Neural-network predictions for real and hypothetical materials (not first-principles results)

ML-r2SCAN+rVV10 run on MgZn2As6F36 (space group P31m) finished: m_h* = 22 m_e
ML-r2SCAN+rVV10 run on C10H10CoBr4O4 (space group P21/c) finished: m_h* = 13 m_e
ML-r2SCAN+rVV10 run on C19H12N2O2S (space group P-1) finished: m_h* = 8 m_e
ML-r2SCAN+rVV10 run on AlScPbS₄ (space group C2/m) finished: m_h* = 0.7 m_e